* Sn(100) on GaPO4(01−12) (berlinite structure): ML-r²SCAN+rVV10 with HSE06 band edges barrier height ΦBn 2.4 eV
* corundum-structured indium oxide (01−12) covered by barium(110): ML-r²SCAN+rVV10 with HSE06 band edges barrier height ΦBn -0.7 eV
* Al(111) on LaScO3(100) (orthorhombic perovskite structure): ML-r²SCAN+rVV10 with HSE06 band edges barrier height ΦBn 1.7 eV
* Sr-terminated strontium zirconate (101) covered by ruthenium aluminide (110): ML-r²SCAN+rVV10 with HSE06 band edges barrier height ΦBn 1.7 eV
* ceria(110) covered by tin(100): ML-r²SCAN+rVV10 with HSE06 band edges barrier height ΦBn 0.8 eV
* lead tungstate (001) covered by rhodium(111): ML-r²SCAN+rVV10 with HSE06 band edges barrier height ΦBn 1.8 eV
* lanthanum phosphate (001) covered by nickel monoaluminide (110): ML-r²SCAN+rVV10 with HSE06 band edges barrier height ΦBn 3.0 eV
* magnesium titanate (10−14) covered by cobalt(0001): ML-r²SCAN+rVV10 with HSE06 band edges barrier height ΦBn 1.2 eV
* Ir(001) on Y2Si2O7(110) (thortveitite structure): ML-r²SCAN+rVV10 with HSE06 band edges barrier height ΦBn 2.9 eV
* lanthanum oxyorthosilicate (100) covered by rhodium(111): ML-r²SCAN+rVV10 with HSE06 band edges barrier height ΦBn 3.2 eV
* strontium fluoride (110) covered by thallium(0001): ML-r²SCAN+rVV10 with HSE06 band edges barrier height ΦBn 3.5 eV
* yttrium tantalate (010) covered by Pt₃Sn(111): ML-r²SCAN+rVV10 with HSE06 band edges barrier height ΦBn 1.6 eV
* strontium oxide (110) covered by CuAu(101): ML-r²SCAN+rVV10 with HSE06 band edges barrier height ΦBn 2.1 eV
* Nb(110) on B2O3(01−11) (trigonal boria structure): ML-r²SCAN+rVV10 with HSE06 band edges barrier height ΦBn 3.2 eV
* aluminum nitride (10−10) covered by gold(001): ML-r²SCAN+rVV10 with HSE06 band edges barrier height ΦBn 3.4 eV
* Ca-terminated calcium stannate (010) covered by lithium(110): ML-r²SCAN+rVV10 with HSE06 band edges barrier height ΦBn 0.1 eV
* Pb(001) on Li3PO4(110) (lithiophosphate structure): ML-r²SCAN+rVV10 with HSE06 band edges barrier height ΦBn 4.8 eV
* lithium metasilicate (100) covered by copper(001): ML-r²SCAN+rVV10 with HSE06 band edges barrier height ΦBn 3.2 eV
* polar orthorhombic hafnia-structured zirconia(100) covered by cobalt aluminide (110): ML-r²SCAN+rVV10 with HSE06 band edges barrier height ΦBn 1.5 eV
* Hf-terminated strontium hafnate (101) covered by zirconium(0001): ML-r²SCAN+rVV10 with HSE06 band edges barrier height ΦBn 1.6 eV
* lithium aluminate (100) covered by rhodium(111): ML-r²SCAN+rVV10 with HSE06 band edges barrier height ΦBn 2.7 eV
* Pt(001) on Li3PO4(110) (lithiophosphate structure): ML-r²SCAN+rVV10 with HSE06 band edges barrier height ΦBn 5.2 eV
* Hf-terminated strontium hafnate (010) covered by rhodium(001): ML-r²SCAN+rVV10 with HSE06 band edges barrier height ΦBn 2.9 eV
* SnO2-terminated barium stannate (001) covered by niobium(110): ML-r²SCAN+rVV10 with HSE06 band edges barrier height ΦBn -0.7 eV
* BaO-terminated barium stannate (001) covered by cerium(001): ML-r²SCAN+rVV10 with HSE06 band edges barrier height ΦBn -0.7 eV
* tellurium dioxide (100) covered by rhodium(111): ML-r²SCAN+rVV10 with HSE06 band edges barrier height ΦBn 2.1 eV
* barium fluoride (111) covered by gold(001): ML-r²SCAN+rVV10 with HSE06 band edges barrier height ΦBn 4.4 eV
* lithium aluminate (100) covered by indium(101): ML-r²SCAN+rVV10 with HSE06 band edges barrier height ΦBn 2.1 eV
* Ga(010) on SrF2(111) (fluorite structure): ML-r²SCAN+rVV10 with HSE06 band edges barrier height ΦBn 3.5 eV
* lanthanum oxybromide (001) covered by copper(001): ML-r²SCAN+rVV10 with HSE06 band edges barrier height ΦBn 1.3 eV
* V(110) on GaN(10−10) (wurtzite structure): ML-r²SCAN+rVV10 with HSE06 band edges barrier height ΦBn 1.0 eV